# Neural-network predictions for materials that may not exist (not first-principles results)

crystal  symmetry  theory  remark  highest-frequency Γ mode without LO–TO splitting [cm-1]
Na2Sc3NbAl3Ag6Se15  I-4  ML-r2SCAN+rVV10  without LO-TO splitting  370